The numbers that follow are not calculations or measurements: all are machine-learned estimates of what the specified method would give. Some random noise has been added.

In estimated DFT (r2SCAN), the best-site segregation energy associated with nitrogen on the Ge sublattice in the interfacial region of TiSi2/Ge(100) (remark: an idealized interface) is -2.4 eV.
If you need the segregation energy (minimum dopant energy over interface sites minus its energy within the semiconductor) for TiC on Si(111) with substitutional tin at the interface (remark: an idealized interface), estimated DFT (r2SCAN) gives -1.1 eV.
Our estimated DFT (r2SCAN) estimate of the dopant segregation energy (best interface site relative to the semiconductor interior, negative if the interface is preferred) for the Sn/Si(100) heterointerface hosting an extra iron atom between lattice sites (remark: an idealized interface) is -1.3 eV.
For an interstitial aluminum atom sitting between the Ni3Sn4 (relaxed from COD 2106093) film and the Si(100) surface (remark: an idealized interface), the interfacial segregation energy (energy at the preferred interface site, taking the semiconductor interior as zero) at the estimated DFT (r2SCAN) level of theory is -2.30 eV.
Within estimated DFT (r2SCAN), the best-site segregation energy for an extra fluorine atom between lattice sites at the interface that Si(111) forms with Zr5Si3 (Mn5Si3 type) (remark: an idealized interface) comes to -2.66 eV.
The short answer is that the estimated DFT (r2SCAN) segregation energy (energy change on moving the dopant from inside the semiconductor to its most stable interface site) for one oxygen atom in an interstitial position in the interfacial region of a-Al2Hf2O7/Si(100) (remark: an idealized interface; a learned potential made the glass) is about -1.65 eV.
Based on estimated DFT (r2SCAN), the best-site segregation energy for gallium on a host lattice site sitting between the V3Pt film and the Si(111) surface (remark: an idealized interface) is estimated at -1.2 eV.
